{"formula": "Al2CuFeO6", "sg": "Amm2", "xc": "ML-r2SCAN+U and HSE06", "electronic dielectric constant": 5.39}
{"formula": "Sc₂(SO₄)₃(01-12) slab", "sg": "R-3", "case": "from the bulk band edges", "xc": "ML-r2SCAN+U", "ionization potential (IP) [eV]": 8.84}
{"formula": "bilayer MgPTe₃", "xc": "ML-r2SCAN+rVV10", "remark": "this method failed a lab check", "work of separation [J/m²]": 0.247}
{"formula": "Ca₁₀(AsO₄)₆Se", "sg": "P-3", "xc": "ML-r²SCAN", "effective mass of holes [m_0]": 19.8}